Machine-learning estimates, not calculations

A nearest-neighbor Sn(Hf)–C(i) pair in monoclinic HfO2 was studied in surrogate hybrid DFT (HSE06), where its pair binding energy (neutral defects, positive = bound) equals 0.42 eV.
A nearest-neighbor P(O)–O(i) pair in beta-Ga2O3 was studied in ML-predicted hybrid DFT (HSE06), where its pair binding energy (Fermi energy at mid-gap, positive = bound) equals 2.6 eV.
Co hopping between interstitial positions in zinc-blende CdTe (charge state +2) was studied in ML-DFT (r2SCAN), where its migration barrier equals 0.43 eV.
A nearest-neighbor Li(B)–Re(B) pair in hexagonal BN was studied in ML-hybrid DFT (HSE06), where its pair binding energy (Li(B)′ + Re(B)^{•} -> (Li(B)-Re(B))^{×}, positive = bound) equals 3.66 eV.
Within surrogate hybrid DFT (HSE06), Ti on Ge's site next to a vacancy of O in alpha-quartz GeO2 (space group P3121) (remark: shallow levels aren't counted) is found to have a transition level ε(2+/0) measured from the VBM of 2.98 eV.
A nearest-neighbor N(C)–Fe(i) pair in 3C-SiC was studied in ML-predicted hybrid DFT (HSE06), where its pair binding energy (neutral defects, positive = bound) equals 0.17 eV.
A nearest-neighbor Ge(In)–Mn(i) pair in zinc-blende InP (space group F-43m, No. 216) was studied in ML-predicted hybrid DFT (HSE06), where its pair binding energy (neutral defects, positive = bound) equals 0.16 eV.
Within ML-predicted DFT (r2SCAN), Au hopping between interstitial positions in tetragonal ZrO2 (charge state -1) is found to have a migration barrier of 1.37 eV.
Within ML-estimated hybrid DFT (HSE06), a nearest-neighbor Cd(W)–I(S) pair in 2H-WS2 (space group P6_3/mmc, No. 194) (remark: shallow levels aren't counted) is found to have a transition level ε(1-/2-) measured down from the CBM of 0.7 eV.
A nearest-neighbor Al(La)–Br(O) pair in hexagonal La2O3 (space group P-3m1, No. 164) was studied in surrogate hybrid DFT (HSE06), where its pair binding energy (Al(La)^{×} + Br(O)′ -> (Al(La)-Br(O))′, positive = bound) equals 1.07 eV.
Within ML-estimated hybrid DFT (HSE06), interstitial H next to interstitial Na in wurtzite AlN (space group P63mc) is found to have a pair binding energy (H(i)′ + Na(i)^{•} -> (H(i)-Na(i))^{×}, positive = bound) of 0.93 eV.
Migration of the Ge(Zn)–V(Zn) pair in zinc-blende ZnSe (charge state -2) was studied in ML-predicted DFT (r2SCAN), where its migration barrier equals 1.59 eV.
Within ML-estimated DFT (r2SCAN), W migration by the interstitial mechanism in SnO2 (space group P42/mnm) (rutile, charge +4) is found to have a migration barrier of 1.48 eV.
Within estimated DFT (r2SCAN), migration of the La(Ga)–V(Ga) pair in zinc-blende GaSb (charge state +3) is found to have a migration barrier of 2.08 eV.
Within estimated hybrid DFT (HSE06), a nearest-neighbor Nb(Si)–Li(i) pair in α-quartz SiO2 (space group P3_221, No. 154) (remark: shallow levels aren't counted) is found to have a transition level ε(1-/2-) measured from the VBM of 7.54 eV.
Zr hopping between interstitial positions in diamond-cubic C (charge state +1) was studied in estimated hybrid DFT (HSE06), where its migration barrier equals 2.47 eV.
Within ML-predicted hybrid DFT (HSE06), a nearest-neighbor Ca(Si)–Zn(Si) pair in diamond cubic Si is found to have a pair binding energy (Ca(Si)′ + Zn(Si)′ -> (Ca(Si)-Zn(Si))′′, positive = bound) of 1.43 eV.
A nearest-neighbor Sc(In)–V(In) pair in CuAu-I ordered InGaAs2 (space group P-4m2, No. 115) (an ordered alloy) was studied in ML-predicted hybrid DFT (HSE06), where its pair binding energy (neutral defects, positive = bound) equals 0.11 eV.
Within ML-predicted hybrid DFT (HSE06), Ba on Si's site next to interstitial Na in beta-Si3N4 (space group P63/m) (remark: shallow levels aren't counted) is found to have a transition level ε(0/1-) measured from the VBM of 1.81 eV.
Within ML-hybrid DFT (HSE06), Mo on Zn's site next to N on O's site in wurtzite ZnO (space group P63mc) is found to have a pair binding energy (Mo(Zn)^{••} + N(O)^{×} -> (Mo(Zn)-N(O))^{••}, positive = bound) of 1.69 eV.
Within estimated hybrid DFT (HSE06), Ar hopping between interstitial positions in ordered crystalline InGaZnO4 (charge state 0) is found to have a migration barrier of 0.85 eV.
Interstitial F next to interstitial Mn in HfSiO4 (space group I41/amd) was studied in surrogate hybrid DFT (HSE06), where its pair binding energy (Fermi energy at the conduction band edge, positive = bound) equals -0.2 eV.
A nearest-neighbor B(In)–Si(In) pair in bixbyite In2O3 was studied in estimated hybrid DFT (HSE06), where its pair binding energy (B(In)^{•} + Si(In)^{•} + h⁺ -> (B(In)-Si(In))^{•••}, positive = bound) equals 0.69 eV.
Within ML-estimated DFT (r2SCAN), migration of the Sn(Ag)–V(Ag) pair in fcc Ag is found to have a migration barrier of 0.61 eV.
A nearest-neighbor C(i)–Li(i) pair in α-GaN was studied in ML-hybrid DFT (HSE06), where its pair binding energy (C(i)^{••} + Li(i)^{•} -> (C(i)-Li(i))^{•••}, positive = bound) equals -0.61 eV.
A nearest-neighbor P(S)–Mn(i) pair in 2H-MoS2 (space group P6_3/mmc, No. 194) was studied in ML-predicted hybrid DFT (HSE06) (remark: shallow levels aren't counted), where its transition level ε(1+/0) measured down from the CBM equals 0.25 eV.
A nearest-neighbor Te(O)–F(i) pair in cubic Y2O3 was studied in surrogate hybrid DFT (HSE06), where its pair binding energy (Te(O)^{•••} + F(i)^{×} -> (Te(O)-F(i))^{•••}, positive = bound) equals 2.31 eV.
Ru migration by the interstitial mechanism in AlAs (space group F-43m) (zinc-blende, charge 0) was studied in ML-DFT (r2SCAN), where its migration barrier equals 1.07 eV.
Within ML-predicted hybrid DFT (HSE06), a nearest-neighbor Si(Zn)–V(Zn) pair in cubic ZnS is found to have a pair binding energy (Fermi energy at the valence band edge, positive = bound) of 0.44 eV.
Within ML-predicted hybrid DFT (HSE06), a nearest-neighbor Hf(Mg)–Na(Mg) pair in periclase (MgO) (remark: shallow levels aren't counted) is found to have a transition level ε(1+/0) measured from the VBM of 5.67 eV.
Within ML-hybrid DFT (HSE06), Be on Ge's site next to interstitial F in diamond-cubic Ge (space group Fd-3m) is found to have a pair binding energy (Fermi energy at the valence band edge, positive = bound) of 1.25 eV.
A nearest-neighbor Al(Hf)–Sb(Hf) pair in HfZrO4 (space group Pc, No. 7) (an ordered alloy) was studied in ML-estimated hybrid DFT (HSE06) (remark: shallow levels aren't counted), where its transition level ε(1+/0) measured down from the CBM equals 4.71 eV.